{"compound": "P42/mnm IrO2(110) on Fd-3m MgAl2O4(100), fit 2", "method": "ML-r2SCAN+rVV10", "remark": "this method failed a lab check", "W_sep [J/m^2]": 2.8}